A machine-learned model estimated all of the following values to approximate the stated functional; they are not calculations or measurements. Some random noise has been added.

In ML-predicted DFT-r2SCAN, the best-site segregation energy associated with tellurium substituting for Si at an interface site in the Ir/Si (110) stack (remark: an idealized interface) is -1.3 eV.
The predicted bulk-to-interface segregation energy for Mo3Si on Ge (110) with substitutional selenium on the Ge site at the interface (remark: an idealized interface), using ML-predicted DFT-r2SCAN, is about -2.0 eV.
Going by ML-predicted DFT-r2SCAN, the segregation energy per dopant atom for the a-Sc0.8Y0.2O1.5/Si (001) heterointerface hosting silver at an interstitial site (remark: an idealized interface; a learned potential made the glass) should be -1.2 eV.
The ML-predicted DFT-r2SCAN functional places the segregation energy (negative when the best interface site is more stable than a site inside the semiconductor) for the TiCu2Al/Si (111) heterointerface hosting substitutional tin on the Si site (remark: an idealized interface) at -0.2 eV.
At the ML-predicted DFT-r2SCAN level, the dopant segregation energy for tellurium on a host lattice site placed at the HfRu-on-Si (001) interface (remark: an idealized interface) is -1.3 eV.
Going by ML-predicted DFT-r2SCAN, the dopant segregation energy (positive if the dopant prefers the semiconductor interior to every interface site) for hafnium at an interstitial site at the interface of PdGa on Si (111) (remark: an idealized interface) should be -2.6 eV.
The short answer is that the ML-predicted DFT-r2SCAN interface segregation energy (lowest-energy interface site minus semiconductor bulk site) for the Co_i defect at the VSi2/Si (110) interface (remark: an idealized interface) is -2.8 eV.
The segregation energy (negative when the best interface site is more stable than a site inside the semiconductor) that ML-predicted DFT-r2SCAN assigns to TiGe2 on Ge (111) with substitutional silicon at the interface (remark: an idealized interface) is about -0.3 eV.
When the tellurium-on-Si substitution at the junction of RhSi and SiGe (110) (remark: an idealized interface) is treated with ML-predicted DFT-r2SCAN, the best-site segregation energy (interface minus semiconductor interior) is -1.7 eV.
Note on the chlorine interstitial at the junction of ZrW2 and Si (111) (remark: an idealized interface): best-site segregation energy (interface minus semiconductor interior) with ML-predicted DFT-r2SCAN is about -3.2 eV.
Result for an extra gold atom between lattice sites at the a-Tm0.9Zn0.1O1.45/Ge (001) interface (remark: an idealized interface; a learned potential made the glass), ML-predicted DFT-r2SCAN level, segregation energy (negative when the best interface site is more stable than a site inside the semiconductor): -3.1 eV.
If ML-predicted DFT-r2SCAN is used for an extra titanium atom between lattice sites at the junction of Nb and Ge (001) (remark: an idealized interface), the resulting segregation energy per atom (most stable interface position minus a position inside the semiconductor) is -2.44 eV.
